* Cd0.9375Mg0.0625S/AlAs0.375Sb0.625 on InP(001): ML-HSE06+SOC (remark: this method failed a lab check) hole barrier from the first layer into the second -1.70 eV
* Pb₂IrO₄ [Pbam]: ML-GW (G₀W₀@HSE06) predicted band gap 1.26 eV
* CaAgGa6 [P4/mmm], (001) surface: ML-PBEsol work function 3.70 eV
* Pr3Au4Si4 [Immm], (011) surface: ML-r2SCAN surface energy 1.16 J/m2
* InGaP2 [P-4m2], Mg on Ga's site: ML-DD-RSH-CAM (remark: further charges may be stable) transition level above valence band (+1/0) 0.01 eV
* Nb₃Rh/AlGaN₂(101̄0) interface: ML-r2SCAN interface energy 1.26 J/m²
* Tl(101̄0)–ZrS₃ monolayer interface: ML-r²SCAN+rVV10 with HSE06 band edges (remark: this method failed a lab check) electron barrier 0.05 eV
* HfInCu4 [F-43m]: ML-r2SCAN formation energy -0.10 eV/atom
* CrGaSe₃ [R3̄], (011̄2) facet: ML-RPBE adsorption energy of H by RPBE 0.28 eV
* Gd₂Mg₂O₅ [Pnnm]: ML-HSE06 predicted band gap 5.08 eV
* Ba3Y8Hf3Zn14Ga6 [I4/mmm]: ML-HSE06 predicted band gap 0.00 eV
* amorphous SiMgON (29.5 at.% Si, 12 at.% Mg, 33.3 at.% O and 25.1 at.% N): ML-r²SCAN+rVV10 (remark: a learned potential made the glass) density 2.82 g/cm³
* Co₂CrSi [Imm2], (110) facet: ML-r2SCAN work function 4.55 eV
* amorphous Hf₀.₉B₀.₁O₁.₄₂N₀.₃₅/GaN heterojunction: ML-r²SCAN with hybrid band edges (remark: a learned potential made the glass; this method failed a lab check) electron barrier 1.49 eV
* Bi₂Ge₂Te₅ [P3̄m1], (101̄2) facet: an ML model of the study of adsorption in HSE06+D4 (starting from r²SCAN+rVV10's structures) adsorption energy of O by HSE06+D4 1.40 eV
* La₆Cd₂Ga₃Ir₃ [P2₁/m]: ML-r²SCAN+rVV10 plasma frequency 2.15 eV
* K2Li2ThSe4 [C2/m], (100) surface: ML-r²SCAN+rVV10 ionization potential 4.16 eV
* Y₂ZrIn [P4/mmm]: ML-r2SCAN predicted band gap 0.00 eV
* Rb3Na3SrBr8 [R-3m]: ML-r²SCAN+rVV10 electron effective mass 0.39 m_e
* monolayer PtSe2 on Sn(101): ML-r²SCAN+rVV10 unrelaxed work of separation 0.48 J/m²
* MgFe4V2O12 [Cm]: ML-r²SCAN+U hole mass 4.5 m_e
* amorphous As-S-Se (36 at.% S and 19 at.% Se, balance As): ML-HSE06 (remark: a learned potential made the glass) predicted gap without tail states 2.41 eV
* ScB₁₂/CdS(0001̄) interface: ML-r²SCAN with HSE06 band edges (remark: this method failed a lab check) electron barrier 0.09 eV
* TiO2-terminated BaTiO₃(001) covered by Cu(111): ML-r²SCAN+rVV10 with HSE06 band edges electron barrier 0.00 eV
* Na3VO4 [P-42m]: ML-r2SCAN electronic permittivity by r2SCAN 2.54
* FePt₃Si₄ [R3]: ML-r2SCAN predicted band gap 0.00 eV
* HfGe₂O₆ [C2/c], (110) facet: ML-r2SCAN surface energy 0.87 J/m2
* NbN/Si(110) interface, with segregated Ge: ML-r²SCAN with HSE06 band edges (remark: this method failed a lab check) electron barrier 0.47 eV
* Zn₄CaS₅ [P3m1], at 300 K: ML-r2SCAN isotopically pure lattice thermal conductivity 8.0 W/(m K)
* YNbCo₂Sb₂ [Pmn2₁]: ML-r2SCAN (remark: without LO-TO splitting) highest zone-center phonon 273 cm-1
* La₄Ti₃O₁₂ [R3̄], neutral O-site vacancy, O-rich: ML-r2SCAN formation energy 5.98 eV
* Pr₃Y₂Bi₁₀Br₅O₂₀ [P2₁/c]: ML-r2SCAN hole mass 1.73 m_e